Rough figures, taken from calculations and perturbed at random

approximate HSE06 gives the Ti_Al-Y_Al pair in wurtzite AlN a neutral binding energy of -0.32 eV.
approximate HSE06 predicts that the In_Zn substitutional defect paired with the Cl-on-Se substitution at nearest-neighbour distance in zinc-blende ZnSe has a binding energy of the complex formed via Cl_Se(+1) + In_Zn(+1) → Cl_Se–In_Zn(+2) of -0.25 eV.
approximate HSE06 predicts that an extra H atom between lattice sites as a nearest neighbour of substitutional Sn on the Ga site in wurtzite GaN has an equilibrium binding energy at the valence band's top of -0.52 eV.
approximate HSE06 predicts that La substituting for Zr and one Y atom in place of a host Zr atom on neighbouring sites in zircon, ZrSiO4 has a binding energy (positive if they attract) (Fermi level at mid-gap) of -0.17 eV.
approximate HSE06 predicts that the As_Si-N_Si pair in c-Si has a stabilization energy of the pair in As_Si(+1) + N_Si(-1) → As_Si–N_Si(0) of 1.33 eV.
approximate HSE06 gives Zr on the In sublattice directly beside F at an interstitial site in bixbyite In2O3 (remark: F_i can rearrange into a lower defect) an energy gain upon Zr_In(+1) + F_i(-1) → Zr_In–F_i(0) of 1.04 eV.
approximate HSE06 predicts that the Hf monovacancy next to Ti at a site normally held by Hf in monoclinic HfO2 (remark: the host may rearrange around Ti_Hf–v_Hf(-1); Ti_Hf–v_Hf can rearrange into a lower defect; the host may rearrange around v_Hf(-1)) has a reaction energy gain for Ti_Hf(0) + v_Hf(-1) → Ti_Hf–v_Hf(-1) of 0.26 eV.
approximate HSE06 predicts that the nearest-neighbour pair of H at an interstitial site and F substituting for O in bixbyite Sc2O3 has a binding energy associated with F_O(+1) + H_i(-1) → F_O–H_i(0) of 0.36 eV.
approximate HSE06 predicts that the In_Sn-In_Sn complex in rutile SnO2 has a pair binding energy at total charge -1 of 0.18 eV.
approximate HSE06 predicts that yttrium substituting for calcium next to a V_F vacancy in fluorite CaF2 has a neutral complex dissociation energy of 1.44 eV.
approximate HSE06 predicts that P on C's site next to a vacancy of Si in 4H-SiC (remark: P_C–v_Si(-1) can rearrange into a lower defect; P_C–v_Si can rearrange into a lower defect; v_Si can rearrange into a lower defect) has an association energy for P_C(+1) + v_Si(-2) → P_C–v_Si(-1) of 3.36 eV.
approximate HSE06 predicts that P on the Si sublattice with substitutional P on the Si site as its nearest neighbour in orthorhombic Si2N2O has a binding energy of the complex formed via P_Si(+1) + P_Si(+1) → P_Si–P_Si(+2) of -0.94 eV.
approximate HSE06 predicts that Zn occupying one Ga site directly beside a vacancy on the O sublattice in InGaZnO4 (space group P2/m) (an ordered alloy) has a binding energy (positive if they attract) (between neutral defects) of 2.28 eV.
approximate HSE06 gives a missing O atom beside the Al vacancy in α-Al2O3 (space group R-3c) (remark: the host may rearrange around v_Al–v_O(+2); v_Al can rearrange into a lower defect) a defect-pair binding energy for v_Al(0) + v_O(+2) → v_Al–v_O(+2) of 1.65 eV.
approximate HSE06 predicts that Se substituting for P with one Se atom in place of a host P atom as its nearest neighbour in zinc-blende InP has a binding energy (Fermi level at mid-gap) of 0.21 eV.
approximate HSE06 gives Ga on Hf's site next to La on Hf's site in HfZrO4 (space group Pc) (an ordered alloy) (remark: the host may rearrange around Ga_Hf–La_Hf(0)) a binding energy in the neutral charge state of 1.27 eV.
approximate HSE06 gives a nearest-neighbor pair of Zr substituting for Si and a S atom occupying an O site in α-quartz SiO2 (remark: S_O–Zr_Si(+3) may not be converged; S_O(+2) may not be converged; the host may rearrange around S_O(+2)) a complex binding energy with E_F at the valence band's top of 2.73 eV.
approximate HSE06 gives a nearest-neighbor pair of an extra, interstitial Li atom and N at an O site in β-Ga2O3 a binding energy with pair and constituents neutral of 1.78 eV.
approximate HSE06 predicts that C at a site normally held by N in the first coordination shell of the Al_Si substitutional defect in β-Si3N4 has a binding energy of the -2 complex of -1.55 eV.
approximate HSE06 predicts that substitutional chlorine on the oxygen sublattice paired with hafnium substituting for zirconium in monoclinic ZrO2 has a binding energy, neutral complex from neutral partners of 0.22 eV.
approximate HSE06 predicts that N substituting for B directly beside B at a site normally held by N in bulk hexagonal BN has a charge-conserving binding energy for B_N(0) + N_B(+1) → B_N–N_B(+1) of 5.22 eV.
approximate HSE06 gives a vacant oxygen site beside aluminum at an yttrium site in bixbyite Y2O3 an energy released by the reaction Al_Y(-1) + v_O(-1) → Al_Y–v_O(-2) of 0.52 eV.
approximate HSE06 gives the Ga_As-In_Ga complex in zinc-blende GaAs a charge-conserving binding energy for Ga_As(0) + In_Ga(0) → Ga_As–In_Ga(0) of 0.19 eV.
approximate HSE06 gives a nitrogen atom occupying an oxygen site beside silver replacing a zinc atom in wurtzite ZnO (space group P63mc) (remark: the host may rearrange around N_O(+3)) a binding energy of the +3 complex of 1.96 eV.